Machine-learning estimates, not calculations

1. InGaZnO4 (#10), lithium incorporated on the indium sublattice complexed with calcium incorporated on the zinc sublattice, alloy with ordered site occupancy: ML-estimated HSE06 (remark: shallow levels aren't counted) (+1/+2) thermodynamic transition level above the valence band edge 0.08 eV
2. 4H-SiC, ruthenium incorporated on the carbon sublattice complexed with arsenic incorporated on the silicon sublattice: surrogate HSE06 Eb for (As(Si)-Ru(C))^{+1} from As(Si)^{+1} + Ru(C)^{0} (energy cost of separating the pair) 0.83 eV
3. wurtzite ZnO, yttrium incorporated on the zinc sublattice complexed with arsenic incorporated on the zinc sublattice: estimated HSE06 (remark: shallow levels aren't counted) (+1/+2) thermodynamic transition level above the valence band edge 2.38 eV
4. cubic Y2O3 (#206), fluorine incorporated on the oxygen sublattice complexed with copper incorporated on the yttrium sublattice: ML-predicted HSE06 (remark: shallow levels aren't counted) (0/+1) thermodynamic transition level above the valence band edge 1.19 eV
5. wurtzite GaN (#186), strontium incorporated on the gallium sublattice complexed with iron incorporated on the gallium sublattice: ML-HSE06 (remark: shallow levels aren't counted) (0/+1) thermodynamic transition level below the conduction band edge 2.97 eV
6. tetragonal SrTiO3 (#140), cobalt interstitial complexed with lanthanum incorporated on the strontium sublattice: ML-estimated HSE06 (remark: shallow levels aren't counted) (+3/+4) thermodynamic transition level above the valence band edge 0.94 eV
7. α-SnO (P4/nmm), Sn on O's site next to Sr on Sn's site: ML-predicted HSE06 Eb for (Sn(O)-Sr(Sn))^{0} from Sn(O)^{0} + Sr(Sn)^{0} (energy cost of separating the pair) 0.19 eV
8. zinc-blende GaP, potassium interstitial complexed with the gallium vacancy: ML-HSE06 (remark: shallow levels aren't counted) (-2/-1) thermodynamic transition level below the conduction band edge 1.68 eV